Estimated by a model fitted to DFT

Cu₃Au (111) bonded to molybdenum disilicide-type MoSi₂ (110) | ML-r²SCAN+rVV10 (remark: this method has passed no lab check, and failed one on pairs that react) | W_sep 3.12 J/m²
cubic La₂Hf₂O₇ (110)/orthorhombic LaGaO₃ (001) junction | ML-r²SCAN+rVV10 | W_sep 1.11 J/m²
cubic HfC (100)/trigonal Ni₂In₃ (01-11) junction | ML-r²SCAN+rVV10 | W_sep 1.59 J/m²
cubic NbN (100)/tetragonal ZnIn₂Te₄ (100) junction | ML-r²SCAN+rVV10 (remark: this method failed a lab check: work of separation) | W_sep 0.78 J/m²
TiSi₂ (111) (Fddd)/hexagonal MoS₂ (0001) junction | ML-r²SCAN+rVV10 (remark: this method failed a lab check: work of separation) | W_sep 0.38 J/m²
monoclinic ZrTe₃ (001)/hexagonal MoC (10-10) junction | ML-r²SCAN+rVV10 | W_sep 0.75 J/m²
R-3m PtTe(0001) on Fm-3m Cs2GeF6(111) | ML-r²SCAN+rVV10 (remark: this method failed a lab check: work of separation) | W_sep 0.16 J/m²
cubic Th (111)/tetragonal Zr₅Te₄ (110) junction | ML-r²SCAN+rVV10 | W_sep 1.57 J/m²
orthorhombic CaH₂ (001)/cubic Cu₂O (111) junction | ML-r²SCAN+rVV10 | W_sep 1.34 J/m²
cubic NiAl (110)/tetragonal Sr₄P₂O (101) junction | ML-r²SCAN+rVV10 (remark: this method failed a lab check: work of separation) | W_sep 1.23 J/m²
Fm-3m Li2O(111) on Pnma Ca3SiO(110) | ML-r²SCAN+rVV10 | W_sep 0.52 J/m²
tetragonal WSi₂ (110)/cubic YbIn (111) junction | ML-r²SCAN+rVV10 | W_sep 2.45 J/m²
cubic Ta (110)/hexagonal SrIn₂P₂ (10-10) junction | ML-r²SCAN+rVV10 (remark: this method failed a lab check: work of separation) | W_sep 2.14 J/m²
Hf (0001) bonded to rock salt-type TiC (001) | ML-r²SCAN+rVV10 (remark: this method has passed no lab check, and failed one on pairs that react) | W_sep 3.53 J/m²
TaN (10-10) (P-6m2)/cubic HfN (100) junction | ML-r²SCAN+rVV10 | W_sep 2.55 J/m²
Al (111) bonded to In₂O₃ (110) (bixbyite type) | ML-r²SCAN+rVV10 (remark: this method failed a lab check: a work of adhesion's change between two substrates) | W_sep 1.97 J/m²
P42/nmc HfO2(001) on I4/mmm K2HgO2(001) | ML-r²SCAN+rVV10 | W_sep 0.33 J/m²
CuPd (110) bonded to M′-fergusonite-type YTaO₄ (−111) | ML-r²SCAN+rVV10 (remark: this method failed a lab check: a work of adhesion's change between two substrates) | W_sep 0.96 J/m²
cubic YPd₃ (111)/hexagonal WN (10-10) junction | ML-r²SCAN+rVV10 | W_sep 2.03 J/m²
rhombohedral Ti₅Al₂C₃ (0001)/rhombohedral ZnTiO₃ (0001) junction | ML-r²SCAN+rVV10 (remark: this method failed a lab check: work of separation) | W_sep 3.29 J/m²
P4/mmm TiAlN2(110) [rock salt (100)] on Fm-3m CaSe(100) | ML-r²SCAN+rVV10 (remark: this method failed a lab check: work of separation) | W_sep 0.61 J/m²
I4/mcm W5Si3(100) on P-6m2 WC(11-20) | ML-r²SCAN+rVV10 | W_sep 3.14 J/m²
cubic MnS (100)/tetragonal Bi₂O₂Se (103) junction | ML-r²SCAN+rVV10 | W_sep 0.7 J/m²
orthorhombic Cu₃Sn (001)/tetragonal PtS (101) junction | ML-r²SCAN+rVV10 (remark: this method failed a lab check: work of separation) | W_sep 1.54 J/m²